Surrogate-model predictions for known or invented materials (not calculations):

Q: What does ML-DFT-r2SCAN give for SnTiF6 (tin titanium fluoride) in R-3?
A: The E_f is -3.18 eV/atom.

Task: estimate the ML-DFT-r2SCAN result for intermetallic Y2Ir3 in Cmce.
Answer: E_f -0.84 eV/atom

Task: estimate the ML-r²SCAN+rVV10 result for Y12Ga3AsSe12S3 in Cm.
Answer: E_f -1.96 eV/atom

Q: What does ML-r²SCAN+rVV10 give for C7H4Cl4FGaO in P1?
A: The E_f is -0.50 eV/atom.